Machine-learning estimates, not calculations

Formula & Functional & Remark & Ideal work of separation [J/m2] \\
\hline
P63/m AcCl3(10-10) on I4/mmm Bi2O2Te(101) & estimated r2SCAN+rVV10 & - & 0.22 \\
Fm-3m Ag (100)/Pm-3m HoMg (100) & estimated r2SCAN+rVV10 & - & 2.26 \\
P-3m1 Li2CeN2 (0001)/P-3m1 MgO2H2 (0001) & estimated r2SCAN+rVV10 & - & 0.79 \\
F-43m CuI(110) on Cc Cu2SiS3(010) & estimated r2SCAN+rVV10 & - & 0.22 \\
Fm-3m ZrN(100) on Pm-3m SrTiO3(110) & estimated r2SCAN+rVV10 & this method failed a lab check: work of separation & 1.83 \\
F-43m AlP (110)/I4/mcm AgAuF4 (110) & estimated r2SCAN+rVV10 & - & 1.23 \\
I-42d CuInTe2 (110)/Fm-3m Mg2Si (110) & estimated r2SCAN+rVV10 & - & 1.38 \\
P6/mmm YCo5(11-21) on P63/mmc Tb(0001) & estimated r2SCAN+rVV10 & - & 3.73 \\
P21/m TaS3 (10-1)/Im-3m Ta (110) & estimated r2SCAN+rVV10 & - & 2.88 \\
I41md NbP(001) on Fm-3m Rh2P(100) & estimated r2SCAN+rVV10 & - & 4.76 \\
Pnma Pt3Ge2 (100)/Pm-3m HoTl (110) & estimated r2SCAN+rVV10 & - & 3.32 \\
Pm-3m HoTl (111)/P-3m1 SrMg2Sb2 (0001) & estimated r2SCAN+rVV10 & this method failed a lab check: work of separation & 1.28 \\